| formula | method | remark | work of separation [J/m²] |
|---|---|---|---|
| β-Co(100) grown on cubic SiC2N4(111) | ML-r²SCAN+rVV10 | this method failed a lab check | 1.27 |